* Sr₄LaScRhO₈ (space group Amm2, orthorhombic): ML-r²SCAN+U ε(0) 19.9
* Ba₆Te₃O₂S (space group C2/m, monoclinic): ML-r²SCAN and r²SCAN+rVV10 ε(0) 16.0
* Sr3In5Ga12As19 (space group C2/c): ML-r²SCAN and r²SCAN+rVV10 ε(0) 21.0
* double perovskite Sr₂EuSbO₆: ML-r²SCAN and HSE06 ε(0) 16.2
* Rb₄CaZn₃F₁₂ (space group P1, triclinic): ML-DFT (r2SCAN) ε(0) 8.5
* CaFe2O4-type BaGd₂O₄: ML-r²SCAN, with HSE06's ε∞ ε(0) 20.3
* Zn3SbP (space group Pnma): ML-r²SCAN and r²SCAN+rVV10 ε(0) 30.1
* GeB₂P₄O₁₁ (space group C2, monoclinic): ML-hybrid DFT (HSE06) ε(0) 5.88